Machine-learning estimates, not calculations

| Compound | Space group | Case | Method | E_bind for neutral pair from neutral constituents (> 0 is attractive) [eV] |
|---|---|---|---|---|
| monoclinic ZrO2 | P21/c | Mg_{Zr}–Li_{i} complex | estimated HSE06 | 4.15 |